Estimated by a model fitted to DFT

Crystal  Method  Remark  Result
Pm-3m HfRu(111) on P63/mmc BaAgP(11-20)  surrogate r²SCAN+rVV10  this method failed a lab check: work of separation  interface separation energy 2.54 J m-2
orthorhombic ZrGe₂(010)/orthorhombic Bi₂GeO₅(100) stack  surrogate r²SCAN+rVV10  this method failed a lab check: work of separation  interface separation energy 2.7 J m-2
I4/m Ta4N5(001) on Cmcm CaSO4(010)  surrogate r²SCAN+rVV10  this method failed a lab check: work of separation  interface separation energy 1.12 J m-2
rhombohedral HgIn(10-14)/CsCl-type SmRh(100) stack  surrogate r²SCAN+rVV10  -  interface separation energy 2.67 J m-2
tetragonal BaNb₄O₆(001)/tetragonal Ti₅Si₄(001) stack  surrogate r²SCAN+rVV10  -  interface separation energy 2.13 J m-2
cubic Rb₂Se(111)/trigonal MgO₂H₂(0001) stack  surrogate r²SCAN+rVV10  -  interface separation energy 0.32 J m-2
P63/mmc Hf(10-11) on I-42d SiO2(100)  surrogate r²SCAN+rVV10  this method failed a lab check: work of separation  interface separation energy 3.18 J m-2
W(110) on ZrSi₂(001) (C49 structure)  surrogate r²SCAN+rVV10  this method has passed no lab check, and failed one on pairs that react  work of interfacial separation per unit area 4.13 J m-2
fcc Al(111)/rhombohedral CaPdF₆(11-20) stack  surrogate r²SCAN+rVV10  this method failed a lab check: work of separation  interface separation energy 3.02 J m-2
trigonal BaMg₂As₂(0001)/perovskite KMgH₃(110) stack  surrogate r²SCAN+rVV10  -  interface separation energy 0.76 J m-2
pyrite-type PdAs₂(100)/trigonal Ag₂F(10-10) stack  surrogate r²SCAN+rVV10  -  interface separation energy 1.22 J m-2
cubic Co₂MnGa(111)/fcc Cu(110) stack  surrogate r²SCAN+rVV10  -  interface separation energy 3.87 J m-2
grossite CaAl₄O₇(110)/tetragonal LuVO₄(110) stack  surrogate r²SCAN+rVV10  -  interface separation energy 2.02 J m-2
cubic CoSi(100)/tetragonal CdSiAs₂(101) stack  surrogate r²SCAN+rVV10  this method failed a lab check: work of separation  interface separation energy 1.21 J m-2
tetragonal Zr₅Te₄(110)/tetragonal PdHg(101) stack  surrogate r²SCAN+rVV10  -  interface separation energy 1.36 J m-2
P6/mmm LaZn5(0001) on Fm-3m Au(100)  surrogate r²SCAN+rVV10  -  interface separation energy 2.98 J m-2
Tl(0001) on GaN(10−10) (wurtzite structure)  surrogate r²SCAN+rVV10  this method failed its lab check  work of interfacial separation per unit area 0.85 J m-2
AlB2-type ThNi₂(0001)/trigonal SrMg₂Sb₂(0001) stack  surrogate r²SCAN+rVV10  this method failed a lab check: work of separation  interface separation energy 2.08 J m-2
orthorhombic MgGeN₂(010)/aragonite-type LaBO₃(100) stack  surrogate r²SCAN+rVV10  -  interface separation energy 1.34 J m-2
B₂₇-TiB(001)/tetragonal FePt(001) stack  surrogate r²SCAN+rVV10  -  interface separation energy 5.12 J m-2
TaN(10-10) (P-6m2)/cubic SnF₃(100) stack  surrogate r²SCAN+rVV10  this method failed a lab check: work of separation  interface separation energy 0.82 J m-2
Rh(001) on PbO(001) (litharge structure)  surrogate r²SCAN+rVV10  this method failed a lab check: a work of adhesion's change between two substrates  work of interfacial separation per unit area 1.42 J m-2
Fm-3m ThN(100) on Im-3m W(110)  surrogate r²SCAN+rVV10  -  interface separation energy 2.76 J m-2
tetragonal Pt₃Ge(112)/tetragonal Bi₂O₂Se(103) stack  surrogate r²SCAN+rVV10  this method failed a lab check: work of separation  interface separation energy 1.46 J m-2